Machine-learning estimates, not calculations

When Na on Ga's site next to Y on Ga's site in β-Ga2O3 is calculated with ML-HSE06, the binding energy (positive if they attract) (Na_Ga(+1) + Y_Ga(0) → Na_Ga–Y_Ga(+1)) is 0.26 eV. We ran estimated HSE06 on a single Ti atom replacing Hf paired with W on the Hf sublattice at nearest-neighbour distance in HfO2 [Pca21] and found that its neutral-state association energy is 0.13 eV.